# A fitted model's guesses for materials that may not exist

Task: estimate the ML-r²SCAN+U result for Ni₄TiGeO₈ [F-43m] (at 300 K).
Answer: κ_lat without phonon-isotope scattering 28.1 W m⁻¹ K⁻¹

Task: estimate the ML-r²SCAN+rVV10 result for Pr₃SbSe₃ [I4₁32].
Answer: average lattice thermal conductivity κL at 300 K without isotope scattering (Boltzmann transport equation, r2SCAN) 2.96 W m⁻¹ K⁻¹

Q: What does ML-r²SCAN+rVV10 give for Cu₂WS₄ [I-42m] (at 300 K)?
A: The κ_lat without phonon-isotope scattering is 7.4 W m⁻¹ K⁻¹.

Q: What does ML-r²SCAN+U give for Rb₂Ni₃O₇ [P-1] (at 300 K)?
A: The κ_lat without phonon-isotope scattering is 9.1 W m⁻¹ K⁻¹.

Task: estimate the ML-r²SCAN result for Cd₅Se₄O [R3m] (temperature: 300).
Answer: average lattice thermal conductivity κL at 300 K without isotope scattering (Boltzmann transport equation, r2SCAN) 3.3 W m⁻¹ K⁻¹

Task: estimate the ML-r²SCAN result for Ag₂ScGaS₄ [I-4] (at 300 K).
Answer: κ_lat without phonon-isotope scattering 0.64 W m⁻¹ K⁻¹

Task: estimate the ML-r²SCAN result for CaBi₂SiO₆ [P-1] (at 300 K).
Answer: κ_lat without phonon-isotope scattering 1.32 W m⁻¹ K⁻¹

Task: estimate the ML-r²SCAN+rVV10 result for Sr8Mg7MnSn8 [Pnma].
Answer: average lattice thermal conductivity κL at 300 K without isotope scattering (Boltzmann transport equation, r2SCAN) 1.87 W m⁻¹ K⁻¹

Q: What does ML-r²SCAN+rVV10 give for Cd₄Te₃Se [Pmn2₁] (at 300 K)?
A: The κ_lat without phonon-isotope scattering is 3.08 W m⁻¹ K⁻¹.

Task: estimate the ML-r²SCAN+rVV10 result for Na₂ZnSiTe₄ [I-4] (at 300 K).
Answer: κ_lat without phonon-isotope scattering 0.53 W m⁻¹ K⁻¹

Q: What does ML-r²SCAN give for Sr₂TiO₄ [Pc] (temperature: 300)?
A: The average lattice thermal conductivity κL at 300 K without isotope scattering (Boltzmann transport equation, r2SCAN) is 1.72 W m⁻¹ K⁻¹.

Task: estimate the ML-r²SCAN result for Zn₄Cu₂As₃N₉ [R3].
Answer: average lattice thermal conductivity κL at 300 K without isotope scattering (Boltzmann transport equation, r2SCAN) 8.5 W m⁻¹ K⁻¹

Task: estimate the ML-r²SCAN result for NaMgVO4 [Imma] (at 300 K).
Answer: κ_lat without phonon-isotope scattering 5.7 W m⁻¹ K⁻¹

Q: What does ML-r²SCAN give for Cs₄GaAlSb₂S₂ [C2] (temperature: 300)?
A: The average lattice thermal conductivity κL at 300 K without isotope scattering (Boltzmann transport equation, r2SCAN) is 0.59 W m⁻¹ K⁻¹.

Task: estimate the ML-r²SCAN result for MgB₅₀C₂ [P-42m] (temperature: 300).
Answer: average lattice thermal conductivity κL at 300 K without isotope scattering (Boltzmann transport equation, r2SCAN) 24.9 W m⁻¹ K⁻¹

Q: What does ML-r²SCAN give for RbBSe₃ [P2₁/c] (at 300 K)?
A: The κ_lat without phonon-isotope scattering is 0.58 W m⁻¹ K⁻¹.

Task: estimate the ML-r²SCAN result for TaAl₁₅InAs₃O₃₄ [P-4m2].
Answer: average lattice thermal conductivity κL at 300 K without isotope scattering (Boltzmann transport equation, r2SCAN) 15.5 W m⁻¹ K⁻¹

Q: What does ML-r²SCAN give for AlHf₃N₅ [Cm] (at 300 K)?
A: The κ_lat without phonon-isotope scattering is 15.9 W m⁻¹ K⁻¹.

Q: What does ML-r²SCAN+rVV10 give for TlSb₃S₅ [R3] (at 300 K)?
A: The κ_lat without phonon-isotope scattering is 0.46 W m⁻¹ K⁻¹.

Task: estimate the ML-r²SCAN result for Ba16Ca3P3O23 [P21] (at 300 K).
Answer: κ_lat without phonon-isotope scattering 0.86 W m⁻¹ K⁻¹

Task: estimate the ML-r²SCAN result for RbUO₃F [P2₁/m] (at 300 K).
Answer: κ_lat without phonon-isotope scattering 1.36 W m⁻¹ K⁻¹

Task: estimate the ML-r²SCAN result for SrRu2Te5 [Pmn21] (at 300 K).
Answer: κ_lat without phonon-isotope scattering 1.41 W m⁻¹ K⁻¹

Task: estimate the ML-r²SCAN result for K₂Na₂ScIn₃O₈ [R-3m].
Answer: average lattice thermal conductivity κL at 300 K without isotope scattering (Boltzmann transport equation, r2SCAN) 7.2 W m⁻¹ K⁻¹

Task: estimate the ML-r²SCAN result for K2CeO3 [C2/m].
Answer: average lattice thermal conductivity κL at 300 K without isotope scattering (Boltzmann transport equation, r2SCAN) 3.22 W m⁻¹ K⁻¹

Task: estimate the ML-r²SCAN+rVV10 result for Ca₅SeS₄ [I4/mmm].
Answer: average lattice thermal conductivity κL at 300 K without isotope scattering (Boltzmann transport equation, r2SCAN) 13.4 W m⁻¹ K⁻¹

Q: What does ML-r²SCAN+U give for PbBi₂NiO₆ [R3] (at 300 K)?
A: The κ_lat without phonon-isotope scattering is 2.66 W m⁻¹ K⁻¹.

Q: What does ML-r²SCAN give for CaCoO₂ [Cmcm]?
A: The average lattice thermal conductivity κL at 300 K without isotope scattering (Boltzmann transport equation, r2SCAN) is 8.5 W m⁻¹ K⁻¹.

Q: What does ML-r²SCAN+rVV10 give for LaAgTeSe [Fmmm]?
A: The average lattice thermal conductivity κL at 300 K without isotope scattering (Boltzmann transport equation, r2SCAN) is 0.96 W m⁻¹ K⁻¹.

Q: What does ML-r²SCAN give for Ca5TiSnSe8 [Pmna] (at 300 K)?
A: The κ_lat without phonon-isotope scattering is 1.76 W m⁻¹ K⁻¹.

Task: estimate the ML-r²SCAN result for Na₆LuH₁₉OsRu₂ [P-1] (at 300 K).
Answer: κ_lat without phonon-isotope scattering 1.76 W m⁻¹ K⁻¹

Q: What does ML-r²SCAN give for NaTbP4O12 [P21/c] (at 300 K)?
A: The κ_lat without phonon-isotope scattering is 1.62 W m⁻¹ K⁻¹.

Task: estimate the ML-r²SCAN result for Rb₄Li₈Pb₃O₁₂ [P1] (at 300 K).
Answer: κ_lat without phonon-isotope scattering 1.27 W m⁻¹ K⁻¹